Crystal; Symmetry; Case; Functional; Remark; E_vac − E_VBM [eV]
(011)-oriented BaCuCrSe3 surface; P2_1/m; from the bulk band edges; ML-r2SCAN meta-GGA; -; 4.22
Pb2NbO2(SO3)2Cl; P21; (100) surface, from the bulk band edges; ML-r2SCAN meta-GGA; -; 7.38
(311)-oriented MnTe surface; Fm-3m; from the bulk band edges; ML-HSE06 hybrid DFT; -; 4.89
(101)-oriented ZnP2 surface; P4_32_12; from the bulk band edges; ML-r2SCAN meta-GGA; -; 5.52
(010)-oriented Mg3Te2O surface; Cc; from the bulk band edges; ML-HSE06 hybrid DFT; -; 5.94
(101)-oriented SrZn2P2 surface; P-42m; from the bulk band edges; ML-r2SCAN meta-GGA; -; 3.76
CsInP2O7; P21/c; (110) surface, from the bulk band edges; ML-HSE06 hybrid DFT; -; 7.83
(10-10)-oriented Y(OH)3 surface; P6_3/m; from the bulk band edges; ML-HSE06 hybrid DFT; -; 6.57
(10-2)-oriented Bi2S3 surface; P2_1/m; from the bulk band edges; ML-HSE06 hybrid DFT; -; 6.04
(11-20)-oriented Nd4Si3S12 surface; R3c; from the bulk band edges; ML-HSE06 hybrid DFT; 4f levels left out; 6.75
Rb2Mg2Te3; Pnma; (102) surface, from the bulk band edges; ML-r2SCAN meta-GGA; -; 4.35
(100)-oriented Lu3AuO6 surface; P-1; from the bulk band edges; ML-r2SCAN meta-GGA; -; 5.79